{"compound": "rhombohedral GeTe(11-20)/ZnAl2O4(110)", "method": "ML-r2SCAN+rVV10 with HSE06 band edges", "VBO (GeTe − ZnAl2O4) [eV]": 3.75}
{"compound": "tetragonal ZrO2(001)/B(11-20)", "method": "ML-r2SCAN+rVV10 with HSE06 band edges", "VBO (ZrO2 − B) [eV]": -4.93}
{"compound": "Ia-3 Gd2O3(110) on Pnma GeSe(001)", "method": "ML-r2SCAN+rVV10 with HSE06 band edges", "remark": "4f levels left out", "VBO (Gd2O3 − GeSe) [eV]": -2.88}
{"compound": "R-3m NaHoS2(0001) on Cmcm CaPtO3(110)", "method": "ML-r2SCAN+rVV10 with HSE06 band edges", "remark": "4f levels left out", "VBO (NaHoS2 − CaPtO3) [eV]": -0.17}
{"compound": "I-42d CuAlSe2(101) on P21/m ZrSe3(001)", "method": "ML-r2SCAN+rVV10 with HSE06 band edges", "VBO (CuAlSe2 − ZrSe3) [eV]": 0.09}
{"compound": "RbCl(100)/GaS(0001)", "method": "ML-r2SCAN+rVV10 with HSE06 band edges", "VBO (RbCl − GaS) [eV]": -1.03}
{"compound": "KI(100)/Sb2TeSe2(0001)", "method": "ML-r2SCAN+rVV10 with HSE06 band edges", "VBO (KI − Sb2TeSe2) [eV]": -1.04}
{"compound": "R-3c AlF3(0001) on F-43m CdTe(111)B", "method": "ML-r2SCAN+rVV10 with HSE06 band edges", "VBO (AlF3 − CdTe) [eV]": -6.49}
{"compound": "C2/m SrBi2O4(100) on R3m MoS2(0001)", "method": "ML-r2SCAN+rVV10 with HSE06 band edges", "VBO (SrBi2O4 − MoS2) [eV]": 0.05}
{"compound": "P42/mnm ZnSb2O6(101) on F-43m NdPdBi(110)", "method": "ML-r2SCAN+rVV10 with HSE06 band edges", "remark": "4f levels left out", "VBO (ZnSb2O6 − NdPdBi) [eV]": -3.17}
{"compound": "TiO2(110) (P42/mnm)/CuGaS2(110)", "method": "ML-r2SCAN+rVV10 with HSE06 band edges", "VBO (TiO2 − CuGaS2) [eV]": -2.28}
{"compound": "P-3m1 MgAl2C2(0001) on R-3m RbHoSe2(10-14)", "method": "ML-r2SCAN+rVV10 with HSE06 band edges", "remark": "4f levels left out", "VBO (MgAl2C2 − RbHoSe2) [eV]": 1.12}
{"compound": "R-3m Bi2Se3(0001) on P63/mmc WSe2(0001)", "method": "ML-r2SCAN+rVV10 with HSE06 band edges", "VBO (Bi2Se3 − WSe2) [eV]": -0.68}
{"compound": "KF(100)/AgCu2PS4(010)", "method": "ML-r2SCAN+rVV10 with HSE06 band edges", "VBO (KF − AgCu2PS4) [eV]": -2.48}
{"compound": "Pn-3m Cu2O(110) on F-43m SiC(110)", "method": "ML-r2SCAN+rVV10 with HSE06 band edges", "VBO (Cu2O − SiC) [eV]": 0.40}
{"compound": "TiO2(112) (I41/amd)/Ba2ZnBi2(011)", "method": "ML-r2SCAN+rVV10 with HSE06 band edges", "VBO (TiO2 − Ba2ZnBi2) [eV]": -3.83}